GaZnZrSc [F-43m]
functional: ML-DFT-r2SCAN
shear modulus G: 48.2 GPa

CdTl6F8 [Cmcm]
functional: ML-r2SCAN+U
shear modulus G: 8.7 GPa

SnCd3Zr3MgO12 [P1]
functional: ML-DFT-r2SCAN
shear modulus G: 74 GPa

Mg2Ag3Ge6Mo2 [Ama2]
functional: ML-DFT-r2SCAN
shear modulus G: 45.3 GPa

Pt4Sn3Ag3Cu2Ca [R-3]
functional: ML-DFT-r2SCAN
shear modulus G: 28.7 GPa

InAg3Zr [Cmcm]
functional: ML-DFT-r2SCAN
shear modulus G: 33.1 GPa

SiTeSe [P-1]
functional: ML-DFT-r2SCAN
shear modulus G: 5.7 GPa

Co3VTi2 [P4/mmm]
functional: ML-DFT-r2SCAN
shear modulus G: 91 GPa

AlIr11Ge24 [P2/m]
functional: ML-DFT-r2SCAN
shear modulus G: 78 GPa

ZnPd3Y2 [P6_3/mmc]
functional: ML-DFT-r2SCAN
shear modulus G: 41.4 GPa

WNa3N3 [Cmcm]
functional: ML-DFT-r2SCAN
shear modulus G: 35.5 GPa

PdMgCaSi2 [I-4m2]
functional: ML-DFT-r2SCAN
shear modulus G: 53 GPa

Cr2P3O10 [P2_1/m]
functional: ML-r2SCAN+U
shear modulus G: 57 GPa

CrTm2S4 [Pca2_1]
functional: ML-DFT-r2SCAN
shear modulus G: 41.8 GPa

Fe6Br7Cl7O2 [P21/c]
functional: ML-DFT-r2SCAN
shear modulus G: 6.7 GPa

Zn17Ti17Y2Li2 [R-3m]
functional: ML-DFT-r2SCAN
shear modulus G: 56 GPa

Fe2V2Nb2Sc4Sr4O23 [P4/mmm]
functional: ML-r2SCAN+U
shear modulus G: 95 GPa

Al4FeO7 [Cmcm]
functional: ML-r2SCAN+U
shear modulus G: 57 GPa

Ta3Cr8Al [P3m1]
functional: ML-DFT-r2SCAN
shear modulus G: 93 GPa

Al2Y3Ce3C6 [P3m1]
functional: ML-r2SCAN+rVV10
shear modulus G: 54 GPa

Pd3Ni3Mo [P6_3/m]
functional: ML-DFT-r2SCAN
shear modulus G: 76 GPa

Rh2Pt15Cu3La3 [P321]
functional: ML-DFT-r2SCAN
shear modulus G: 64 GPa

Sc6AlCoPb [P-31m]
functional: ML-DFT-r2SCAN
shear modulus G: 40.0 GPa

AgCaCu3Ru3O12 [R-3]
functional: ML-r2SCAN+U
shear modulus G: 90 GPa